Surrogate-model predictions for materials that may not exist:

According to ML-r²SCAN+rVV10, melt-quenched amorphous ZrO2–Ga2O3–TeO2 (65.8 mol% ZrO2, 29 mol% Ga2O3, 5.2 mol% TeO2) (remark: a learned potential made the glass) has a ρ of 5.33 g/cm3. According to ML-r²SCAN+rVV10, melt-quenched amorphous Si0.7Na0.3O0.26N0.86 (remark: a learned potential made the glass) has a ρ of 2.81 g/cm3. At the ML-r²SCAN+rVV10 level, melt-quenched amorphous SnO2–In2O3–Ga2O3–ZnO (66.7 mol% SnO2, 21.8 mol% In2O3, 6.4 mol% Ga2O3, 5.1 mol% ZnO) (remark: a learned potential made the glass) shows a ρ of 6.57 g/cm3. According to ML-r²SCAN+rVV10, melt-quenched amorphous SnO2–SiO2–In2O3 (78.7 mol% SnO2, 14.9 mol% SiO2, 6.4 mol% In2O3) (remark: a learned potential made the glass) has a ρ of 6.03 g/cm3. According to ML-r²SCAN, a-Co79Si21 (at.%) (remark: a learned potential made the glass) has a ρ of 7.97 g/cm3. At the ML-r²SCAN+rVV10 level, melt-quenched amorphous Ge15Si9Se76 (at.%) (remark: a learned potential made the glass) shows a ρ of 3.93 g/cm3. At the ML-r²SCAN+rVV10 level, amorphous C58P26In16 oxide (remark: a learned potential made the glass) shows a ρ of 3.27 g/cm3. At the ML-r²SCAN+rVV10 level, melt-quenched amorphous HfO2–TiO2–La2O3 (92.4 mol% HfO2, 6.1 mol% TiO2, 1.5 mol% La2O3) (remark: a learned potential made the glass) shows a ρ of 9.11 g/cm3. At the ML-r²SCAN+rVV10 level, melt-quenched amorphous Al0.67Ga0.17B0.16O0.83N0.45 (remark: a learned potential made the glass) shows a ρ of 3.33 g/cm3. At the ML-r²SCAN+rVV10 level, melt-quenched amorphous Al2O3–MgO–SiO2 (29.9 mol% Al2O3, 37.7 mol% MgO, 32.5 mol% SiO2) (remark: a learned potential made the glass) shows a ρ of 2.88 g/cm3. According to ML-r²SCAN+rVV10, melt-quenched amorphous Si9As34Sb19Se38 (at.%) (remark: a learned potential made the glass) has a ρ of 4.63 g/cm3. According to ML-r²SCAN, a-Ni63Hf17B20 (at.%) (remark: a learned potential made the glass) has a ρ of 10.29 g/cm3.